# Properties predicted by machine learning for real and hypothetical materials (not simulated directly)

Q: What does ML-HSE06+SOC give for the junction between In0.5Al0.5As and In0.375Al0.625Sb on InP(110) (remark: this method failed a lab check)?
A: The valence band offset ΔE_v (positive if lower in In0.375Al0.625Sb) is -1.07 eV.